Approximate values from a learned model for known or invented materials

We ran an ML model of a learned potential on non-crystalline As<sub>12</sub>Ga<sub>64</sub>Si<sub>24</sub> and found that its mass density ρ<sub>m</sub> is 4.50 g/cm³.
When rhombohedral Zr<sub>2</sub>Si (dizirconium silicide) in R3m is calculated with ML-r2SCAN meta-GGA, the shear modulus μ is 70 GPa.